a-HfO₂-La₂O₃-SrO-Nb₂O₅ (molar ratio 63.2:14.6:19.9:2.3)
functional: ML-r2SCAN+rVV10
remark: a learned potential made the glass
Young's modulus: 101 GPa

interface between Ti(0001) and PbF₂(110) (fluorite type)
functional: ML-r2SCAN+rVV10
remark: this method failed a lab check
work of separation: 3.16 J/m²

CaZr(PO4)2 (I-4m2), interstitial Cu
functional: an ML model of the study of a defect (r2SCAN, against HSE06's band edges, with one trapped carrier's self-interaction removed)
remark: further charges may be stable
defect's formation energy in mid-gap, under the growth that favours it: 2.51 eV

Ca₂Pd₃O₈ (#166)
functional: ML-DFT (r2SCAN)
static permittivity: 10.3

GaBaAgH₄ (0001) (#156)
functional: ML-DFT (r2SCAN)
adsorption energy of N by r2SCAN: 1.12 eV

ScAg₄/Ge(111) metal-semiconductor junction
functional: ML-DFT (r2SCAN)
interface energy: 0.27 J/m²

Au(Pd) alloy at 450 K
functional: ML-DFT (r2SCAN)
free energy of segregation to grain boundaries: -0.05 eV

CuWF₆ (#2)
functional: ML-r2SCAN+U
estimated band gap: 0.72 eV

Te (#152), Te vacancy migration, path: the easiest
functional: ML-r2SCAN+rVV10 on a learned potential's paths
migration barrier: 0.30 eV

largely disordered Ir₃La/a-ZrO₂ gate stack, with 2 O/nm² at the interface
functional: ML-DFT (r2SCAN)
remark: a learned potential made the glass
unrelaxed work of separation: 3.51 J/m²

NaTaSe₂ (#194)
functional: ML-r2SCAN+rVV10
estimated band gap: 0.80 eV

Sr₃Bi₂Se₆ (0001) (#166)
functional: ML-DFT (r2SCAN)
ionization energy: 6.41 eV

BaCrHfO₆ (#11)
functional: ML-DFT (r2SCAN)
bulk modulus: 64 GPa

Ru(Al) alloy at 400 K
functional: ML-DFT (r2SCAN)
free energy of segregation to grain boundaries: -0.37 eV

GaN (#186), C-for-N substitution, in the growth regime where the defect forms most readily
functional: ML-r2SCAN with HSE06 band edges
remark: further charges may be stable
formation energy with Fermi level in mid gap: 1.94 eV

ordered Bi₂Se₀.₅S₀.₅ (#13)
functional: ML-r2SCAN+rVV10
shear modulus: 13.8 GPa